At the ML-r2SCAN+rVV10 level, a cubic Xe (100)/rhombohedral InGaZnO$_{4}$ (11-20) junction shows a dipole potential step across the interface of -0.38 eV.
According to ML-r2SCAN+rVV10, a tetragonal ZnCN$_{2}$ (110)/cubic ZnSe (110) junction, lattice match 2 has a dipole potential step across the interface of 0.13 eV.
At the ML-r2SCAN+rVV10 level, a tetragonal TaMoN (001)/orthorhombic Sr$_{2}$In$_{2}$O$_{5}$ (100) junction, lattice match 2 shows a dipole potential step across the interface of -1.44 eV.
According to ML-r2SCAN+rVV10, a β-KBiS$_{2}$ (10-14)/tetragonal KInTe$_{2}$ (100) junction has a dipole potential step across the interface of -0.34 eV.
At the ML-r2SCAN+rVV10 level, a cubic NiAl (110)/TiO$_{2}$ (100) [P4$_{2}$/mnm] junction, lattice match 2 shows a dipole potential step across the interface of -0.52 eV.
According to ML-r2SCAN+rVV10, a cubic Si (110)/rhombohedral Al$_{2}$O$_{3}$ (0001) junction has a dipole potential step across the interface of 1.13 eV.
According to ML-r2SCAN+rVV10, a tetragonal BiOI (001)/rhombohedral RbHoSe$_{2}$ (10-14) junction has a dipole potential step across the interface of 0.03 eV.
At the ML-r2SCAN+rVV10 level, a fcc Au (110)/rhombohedral Ba$_{3}$As$_{2}$O$_{8}$ (01-12) junction shows a dipole potential step across the interface of 1.30 eV.